Surrogate-model predictions

Q: What does estimated HSE06 give for Zr_i in charge state +4 in SiO2 in P3221 (α-quartz)?
A: The migration barrier is 1.05 eV.

Q: What does ML-r2SCAN give for the Y_Zr-V_Zr pair in ZrN (rock-salt)?
A: The energy barrier for diffusion (excluding formation) is 4.09 eV.

Q: What does ML-predicted r2SCAN give for Si-site Bi with an adjacent Si vacancy in charge state -1 in 4H-SiC?
A: The hopping barrier for long-range diffusion is 4.14 eV.

Task: estimate the ML-estimated r2SCAN result for vacancy-mediated As_O (V_O partner) [-1] in Y3Al5O12 (garnet).
Answer: migration barrier 3.54 eV

Task: estimate the estimated HSE06 result for vanadium migration by the interstitial mechanism in ZrO2 in P21/c (monoclinic, charge +1).
Answer: migration barrier 2.69 eV

Task: estimate the surrogate r2SCAN result for mobile interstitial Ru [+4] in germanium.
Answer: migration enthalpy 1.25 eV

Q: What does ML-r2SCAN give for Ag on the Ti site paired with a Ti vacancy in rock-salt TiC?
A: The long-range migration barrier is 4.93 eV.

Task: estimate the surrogate r2SCAN result for Ru migration by the interstitial mechanism in Al2O3 in C2/m (θ-phase, charge +2).
Answer: migration barrier 1.38 eV

Q: What does estimated HSE06 give for migration of interstitial Si in GaN in P63mc (wurtzite, charge 0)?
A: The migration energy is 1.23 eV.

Task: estimate the estimated r2SCAN result for the Zn interstitial with charge +2 in AlAs (zinc-blende).
Answer: energy barrier for diffusion (excluding formation) 0.67 eV

Q: What does ML-estimated r2SCAN give for the Cl_O-V_O pair, q = +3 in bixbyite Y2O3?
A: The energy barrier for diffusion (excluding formation) is 1.78 eV.

Task: estimate the ML-predicted r2SCAN result for migration of interstitial Ge in GaP in F-43m (zinc-blende, charge +1).
Answer: activation energy for migration 1.03 eV

Task: estimate the ML-estimated r2SCAN result for W migration by the interstitial mechanism in In2O3 in Ia-3 (bixbyite, charge +1).
Answer: hopping barrier for long-range diffusion 1.48 eV

Q: What does ML-r2SCAN give for the -1 state of Au in interstitial configuration in BN in F-43m (zinc-blende)?
A: The migration barrier is 3.02 eV.

Task: estimate the ML-predicted r2SCAN result for the Si interstitial with charge +2 in bulk 2H-WS2.
Answer: diffusion barrier 1.31 eV

Q: What does ML-r2SCAN give for the Cu_Ca–V_Ca complex [-2] in fluorite CaF2?
A: The activation energy for migration is 1.83 eV.

Q: What does ML-predicted HSE06 give for the Br interstitial carrying total charge +1 in rhombohedral YOF?
A: The migration barrier is 1.26 eV.

Q: What does ML-HSE06 give for Ag_Si with a neighbouring V_Si in the +1 charge state in Si in Fd-3m (diamond-cubic)?
A: The kinetic barrier to long-range diffusion is 1.33 eV.

Task: estimate the ML-estimated r2SCAN result for La atom at an interstitial site carrying total charge +3 in ZnTe in F-43m (zinc-blende).
Answer: activation energy for migration 1.38 eV

Task: estimate the ML-predicted HSE06 result for interstitial vanadium diffusion in tetragonal ZrSiO₄ in I4₁/amd (zircon-type, charge state +2).
Answer: migration barrier 0.89 eV

Task: estimate the ML-predicted r2SCAN result for interstitially diffusing Ta in the +2 charge state in bulk 2H-WSe2.
Answer: migration barrier 1.73 eV

Q: What does estimated HSE06 give for the +2 state of diffusing Ru interstitials in ZnS in F-43m (zinc-blende)?
A: The kinetic barrier to long-range diffusion is 1.33 eV.

Q: What does ML-r2SCAN give for Ru in interstitial configuration, q = +2 in InGaAs2 in P-4m2 (ordered zinc-blende)?
A: The migration enthalpy is 0.85 eV.

Q: What does estimated r2SCAN give for Li on the Rh site paired with a Rh vacancy in fcc Rh?
A: The long-range migration barrier is 1.51 eV.

Task: estimate the surrogate HSE06 result for vanadium hopping between interstitial positions in Ga2 O3 in C2/m (β-phase, charge state +5).
Answer: migration barrier 1.14 eV

Q: What does ML-r2SCAN give for the La_N–V_N complex in TiN (rock-salt)?
A: The long-range migration barrier is 4.21 eV.

Q: What does ML-estimated r2SCAN give for interstitially diffusing In in the +3 charge state in zinc-blende CdTe?
A: The energy barrier for diffusion (excluding formation) is 0.98 eV.

Q: What does ML-HSE06 give for Mn in interstitial configuration with charge +4 in ZnO in P63mc (wurtzite)?
A: The energy barrier for diffusion (excluding formation) is 1.38 eV.

Q: What does ML-HSE06 give for P atom at an interstitial site with charge 0 in GaAs (zinc-blende)?
A: The kinetic barrier to long-range diffusion is 0.74 eV.

Task: estimate the ML-estimated HSE06 result for diffusing Mn interstitials carrying total charge +1 in AlN in P63mc (wurtzite).
Answer: migration energy 2.19 eV

Q: What does surrogate r2SCAN give for Cl hopping via vacancies in La2O3 in P-3m1 (hexagonal, on O's site, paired with a vacancy of O, charge +3)?
A: The migration barrier is 1.36 eV.

Q: What does estimated HSE06 give for Cl_C bound to a nearest-neighbour C vacancy with charge +1 in C (diamond-cubic)?
A: The kinetic barrier to long-range diffusion is 7.19 eV.